Neural-network predictions for known or invented materials:

ML-r2SCAN+rVV10 gives P-6m2 MoP(10-10) on C2/m Lu2Si2O7(010) (remark: this method failed a lab check) a work of separation of 0.75 J/m².
ML-r2SCAN+rVV10 predicts that BeS(110) on top of TiGa3(112) (remark: this method failed a lab check) has a work of separation of 0.81 J/m².
ML-r2SCAN+rVV10 predicts that YPt2(111) on top of Co2MnSi(110), lattice match 2 (remark: this method failed a lab check) has a work of separation of 3.61 J/m².
ML-r2SCAN+rVV10 predicts that Cu2SnTe3(010) on top of MgAg(110) (remark: this method failed a lab check) has a work of separation of 1.06 J/m².
ML-r2SCAN+rVV10 predicts that NaCl(110) on top of WN(0001) (remark: this method failed a lab check) has a work of separation of 1.06 J/m².
ML-r2SCAN+rVV10 predicts that VN(100) on top of InAs(110), lattice match 2 (remark: this method failed a lab check) has a work of separation of 0.68 J/m².
ML-r2SCAN+rVV10 gives F-43m BeSe(110) on Fm-3m LaMg3(100) (remark: this method failed a lab check) a work of separation of 1.01 J/m².
ML-r2SCAN+rVV10 gives Cu2ZnSnS4(100) on top of Mo(100) (remark: this method failed a lab check) a work of separation of 3.35 J/m².
ML-r2SCAN+rVV10 predicts that TmTl(100) on top of PbBi2S4(001) (remark: this method failed a lab check) has a work of separation of 3.43 J/m².
ML-r2SCAN+rVV10 predicts that Ba2SnO4(001) on top of HfRu(110), lattice match 2 (remark: this method failed a lab check) has a work of separation of 1.41 J/m².
ML-r2SCAN+rVV10 predicts that CaAg(001) on top of MgO2H2(0001) (remark: this method failed a lab check) has a work of separation of 0.46 J/m².
ML-r2SCAN+rVV10 predicts that IrO2(110) on top of BaGeO3(001) (remark: this method failed a lab check) has a work of separation of 1.30 J/m².
ML-r2SCAN+rVV10 gives NaBr(100) on top of SrO(100) (remark: this method failed a lab check) a work of separation of 0.33 J/m².
ML-r2SCAN+rVV10 gives LaN(100) on top of CaCN2(01-12) (remark: this method failed a lab check) a work of separation of 0.63 J/m².
ML-r2SCAN+rVV10 predicts that TiS3(001) on top of BiInO3(110) (remark: this method failed a lab check) has a work of separation of 0.29 J/m².
ML-r2SCAN+rVV10 predicts that In(001) on top of Al2Ge2O7(11-1) (remark: this method failed a lab check) has a work of separation of 0.49 J/m².